Predictions of a model fitted to DFT for materials that may not exist.

Task: estimate the ML-r²SCAN+rVV10 shifted to the HSE06 gap result for FrTl3Cl4 in Cmmm.
Answer: onset of direct absorption at 10 per μm 4.5 eV

Q: What does ML-r²SCAN+rVV10 shifted to the HSE06 gap give for CsGdSiS4 in P212121?
A: The onset of direct absorption at 10 per μm is 4.5 eV.

Task: estimate the ML-r²SCAN+rVV10 shifted to the HSE06 gap result for C6H6LaNO2 in P-1.
Answer: onset of direct absorption at 10 per μm 4.7 eV

Q: What does ML-r²SCAN+rVV10 shifted to the HSE06 gap give for EuOBr in Pnma?
A: The onset of direct absorption at 10 per μm is 2.3 eV.

Q: What does ML-r²SCAN shifted to the HSE06 gap give for CoSc2SnO6 in R3?
A: The onset of direct absorption at 10 per μm is 5.3 eV.

Q: What does ML-r²SCAN shifted to the HSE06 gap give for Ac2La2CI3Br3N3 in C2?
A: The onset of direct absorption at 10 per μm is 4.0 eV.

Q: What does ML-r²SCAN shifted to the HSE06 gap give for Cs2NaTlF4 in P2/m?
A: The onset of direct absorption at 10 per μm is 5.5 eV.

Q: What does ML-r²SCAN+rVV10 shifted to the HSE06 gap give for KSnAs in P63mc?
A: The onset of direct absorption at 10 per μm is 2.1 eV.

Q: What does ML-r²SCAN+U shifted to the HSE06 gap give for MgCrV(PO4)2Al2 in P-1?
A: The onset of direct absorption at 10 per μm is 4.4 eV.

Task: estimate the ML-r²SCAN+U shifted to the HSE06 gap result for MgZnNiF6 in P-31c.
Answer: onset of direct absorption at 10 per μm 7.5 eV

Q: What does ML-r²SCAN shifted to the HSE06 gap give for Ba2Mg(BO3)2 in R-3m?
A: The onset of direct absorption at 10 per μm is 7.5 eV.

Q: What does ML-r²SCAN+rVV10 shifted to the HSE06 gap give for Li2SeBr6 in P-31m?
A: The onset of direct absorption at 10 per μm is 3.0 eV.

Q: What does ML-r²SCAN shifted to the HSE06 gap give for Sr3BiO3Cl3 in Pnma?
A: The onset of direct absorption at 10 per μm is 5.5 eV.

Task: estimate the ML-r²SCAN+U shifted to the HSE06 gap result for Cs3TlW2Br12 in P21212.
Answer: onset of direct absorption at 10 per μm 2.1 eV

Task: estimate the ML-r²SCAN shifted to the HSE06 gap result for CaIn2SnN4 in I-42m.
Answer: onset of direct absorption at 10 per μm 2.6 eV

Task: estimate the ML-r²SCAN+rVV10 shifted to the HSE06 gap result for NaGaBr4 in P21/c.
Answer: onset of direct absorption at 10 per μm 5.3 eV

Task: estimate the ML-r²SCAN shifted to the HSE06 gap+SOC result for Rb5PSe in P4/mmm.
Answer: onset of direct absorption at 10 per μm 2.2 eV

Q: What does ML-r²SCAN shifted to the HSE06 gap give for Hf3GeO8 in I-42m?
A: The onset of direct absorption at 10 per μm is 6.8 eV.

Task: estimate the ML-r²SCAN shifted to the HSE06 gap result for LaBi2AsP2O12 in I4/mmm.
Answer: onset of direct absorption at 10 per μm 5.2 eV

Task: estimate the ML-r²SCAN+rVV10 shifted to the HSE06 gap result for Y4TeSe5 in C2/m.
Answer: onset of direct absorption at 10 per μm 2.6 eV

Task: estimate the ML-r²SCAN+rVV10 shifted to the HSE06 gap result for BaK2(CO3)2 in P-3.
Answer: onset of direct absorption at 10 per μm 7.8 eV

Q: What does ML-r²SCAN shifted to the HSE06 gap give for Pb(SCrO)Cl in Pnma?
A: The onset of direct absorption at 10 per μm is 3.0 eV.

Task: estimate the ML-r²SCAN+U+rVV10 shifted to the HSE06 gap result for LaO(OH) in R3m.
Answer: onset of direct absorption at 10 per μm 6.3 eV

Task: estimate the ML-r²SCAN+rVV10 shifted to the HSE06 gap result for Ge13H10ClNO2 in P-1.
Answer: onset of direct absorption at 10 per μm 2.5 eV

Task: estimate the ML-r²SCAN shifted to the HSE06 gap result for H2ZnSi2O6 in Fdd2.
Answer: onset of direct absorption at 10 per μm 8.0 eV

Task: estimate the ML-r²SCAN shifted to the HSE06 gap result for MgSb2O6 in P42/mnm.
Answer: onset of direct absorption at 10 per μm 5.1 eV

Task: estimate the ML-r²SCAN shifted to the HSE06 gap result for Cs2LiSn3As3O15 in P2.
Answer: onset of direct absorption at 10 per μm 5.7 eV

Task: estimate the ML-r²SCAN shifted to the HSE06 gap result for RbTl3GaF9 in P212121.
Answer: onset of direct absorption at 10 per μm 4.7 eV

Q: What does ML-r²SCAN+rVV10 shifted to the HSE06 gap give for Sr2H2ClBr in P4mm?
A: The onset of direct absorption at 10 per μm is 6.0 eV.

Q: What does ML-r²SCAN shifted to the HSE06 gap give for Nd4MnOSe6 in P63mc?
A: The onset of direct absorption at 10 per μm is 3.2 eV.

Task: estimate the ML-r²SCAN+U shifted to the HSE06 gap result for Zn6O5F7 in P1.
Answer: onset of direct absorption at 10 per μm 3.8 eV

Task: estimate the ML-r²SCAN+rVV10 shifted to the HSE06 gap result for CdInCl3 in Pnma.
Answer: onset of direct absorption at 10 per μm 3.9 eV